| formula | space group | system | functional | remark | result |
|---|---|---|---|---|---|
| Ti2Si2O7 | P-1 | - | ML-DFT-r2SCAN | - | predicted band gap Eg 0.66 eV |
| P-62m TaN(11-20) on Fm-3m SrTe(100) | - | - | ML-r²SCAN+rVV10 with HSE06 band edges | this method failed a lab check | n-type Schottky barrier 2.07 eV |
| Na2TiCl4 | Pbam | (110) surface, from the bulk band edges | ML-r²SCAN+U | - | ionisation energy 4.19 eV |
| Li4GeO4 | Cmcm | Fe on Li's site | ML-r²SCAN with HSE06 band edges | further charges may be stable | acceptor ionization energy (0/1-) 5.73 eV |
| amorphous SiO2–MgO–La2O3 (81.7 mol% SiO2, 13.6 mol% MgO, 4.7 mol% La2O3) | - | - | ML-DFT-r2SCAN | a learned potential made the glass | form. energy -2.98 eV/atom |
| KAsP2O8 | P-3 | v_O center, under the most favorable growth conditions for the defect | ML-r²SCAN with HSE06 band edges | further charges may be stable | ΔHf (EF = E_VBM + Eg/2) 2.19 eV |
| amorphous Al2O3–ZnO–In2O3–GeO2 (41.4 mol% Al2O3, 34.6 mol% ZnO, 9 mol% In2O3, 15 mol% GeO2) | - | - | ML-r²SCAN+rVV10 | a learned potential made the glass | energy of formation from the elements -2.54 eV/atom |
| calcium hexaboride-type YB6(111) covered by Re(0001) | - | - | ML-r²SCAN+rVV10 | this method failed a lab check | work of separation (WoS) 3.17 J/m^2 |